Estimates from a network trained on simulations for known or invented materials (not calculations).

formula, symmetry, system, theory, remark, result
tetragonal Sr4As2O(101) on top of tetragonal AgGaS2(101), -, -, ML-r²SCAN+rVV10, this method failed a lab check, work of separation 1.34 J/m²
Sc2AsTe, R3m, -, ML-DFT (r2SCAN), -, plasma frequency 2.94 eV
NiMoN2, R3m, (10-11)-oriented surface, ML-DFT (r2SCAN), -, surface energy 2.31 J/m2
"Zn0.75Cd0.25O–In0.125Al0.6875Ga0.1875N heterointerface, coherently strained to (0001)-oriented GaN", -, -, ML-HSE06 + spin-orbit coupling, this method failed a lab check, hole barrier from the first layer into the second 0.52 eV
amorphous N78K14P8 oxide, -, -, ML-r²SCAN with HSE06's shift, a learned potential made the glass; this method failed a lab check, predicted Tauc gap 4.49 eV
Sc2CuGa, Fm-3m, -, ML-DFT (r2SCAN), -, shear modulus 50 GPa
HfCu4Zn, F-43m, -, ML-DFT (r2SCAN), -, shear modulus 71 GPa
"BaTiO3–K0.5Ag0.5Ta0.75Sb0.25O3 heterointerface, coherently strained to (001)-oriented KSbO3", -, -, an ML model of a dielectric-dependent hybrid + spin-orbit coupling, this method failed a lab check, electron barrier from the first layer into the second 0.37 eV
BaFeO3, R3m, "single Ba ↔ Fe site swap, charge: 0", ML-DFT (r2SCAN), -, energy to exchange two nearby atoms 6.54 eV
Ba2Al3Ge, Pmm2, (110) surface, ML-DFT (r2SCAN), -, work function 3.05 eV
Mg2Pt4Si, P4/mmm, (102)-oriented surface, ML-DFT (r2SCAN), -, work function 4.64 eV
Zr3As4, Cmmm, (010) surface, ML-DFT (r2SCAN), -, surface energy 0.65 J/m2
Ag2F5, C2/m, -, "ML-r²SCAN, without spin-orbit coupling, over all directions", -, electron effective mass 1.32 m_e
BeHg5Se6, P3121, -, ML-G0W0 with spin-orbit coupling, -, predicted band gap 1.17 eV
Cr4O2SeS, P21, -, ML-DFT (r2SCAN), -, hole mass 3.8 m_e
Hf3Si2 in contact with AlAs(001), -, -, ML-r²SCAN with HSE06 band edges, this method failed a lab check, electron barrier 0.77 eV